Machine-learning estimates, not calculations

We ran ML-predicted DFT-r2SCAN on interstitial tungsten diffusion in titanium dioxide (TiO<sub>2</sub>) in I4<sub>1</sub>/amd, tetragonal (anatase, 3+ charge state) and found that its migration barrier is 1.87 eV.